Machine-learning estimates, not calculations

[surrogate r2SCAN+rVV10] tetragonal Sr4P2O(001)/monoclinic V2O5(001): work of separation = 1.22 J/m²
[surrogate r2SCAN+rVV10] orthorhombic Te2SO7(010)/TiO2(100) [P42/mnm]: work of separation = 0.32 J/m²
[surrogate r2SCAN+rVV10] Fm-3m CaF2(111) on R-3m KLaO2(0001): work of separation = 0.26 J/m²
[surrogate r2SCAN+rVV10] fcc Pt(111)/cubic Ta3Al2C(100): work of separation = 5.18 J/m²
[surrogate r2SCAN+rVV10] WC-type ZrTe(10-10)/antifluorite Na2Te(110) (remark: this method failed a lab check: work of separation): work of separation = 0.28 J/m²
[surrogate r2SCAN+rVV10] B2 VTc(110)/cubic Tm2O3(110) (remark: this method failed a lab check: work of separation): work of separation = 2.31 J/m²
[surrogate r2SCAN+rVV10] cubic Cu3Au(111)/monoclinic Te2O5(100) (remark: this method failed a lab check: work of separation): work of separation = 1.65 J/m²
[surrogate r2SCAN+rVV10] δ-ZnCl2(110)/trigonal CuScS2(11-20): work of separation = 0.57 J/m²
[surrogate r2SCAN+rVV10] P63/mcm Ti5Si3(10-10) on Cc Cu2GeS3(010) (remark: this method failed a lab check: work of separation): work of separation = 3.18 J/m²
[surrogate r2SCAN+rVV10] hexagonal WN(10-10)/tetragonal ZnF2(110) (remark: this method failed a lab check: work of separation): work of separation = 0.9 J/m²
[surrogate r2SCAN+rVV10] hexagonal ScB2(10-11)/rock-salt SrPo(100) (remark: this method failed a lab check: work of separation): work of separation = 0.92 J/m²
[surrogate r2SCAN+rVV10] cubic RuAl(111)/CsCl-type SmRh(111): work of separation = 4.18 J/m²
[surrogate r2SCAN+rVV10] hexagonal YGa2(0001)/cubic Fe(110): work of separation = 3.32 J/m²
[surrogate r2SCAN+rVV10] I4/mcm W2B(001) on Cmc21 BaMgF4(010) (remark: this method failed a lab check: work of separation): work of separation = 0.64 J/m²
[surrogate r2SCAN+rVV10] I4/mmm TiAl3(001) on P63/mmc Pr(0001): work of separation = 2.57 J/m²
[surrogate r2SCAN+rVV10] P4/nmm NaMgAs(001) on Ibam SiS2(010): work of separation = 0.22 J/m²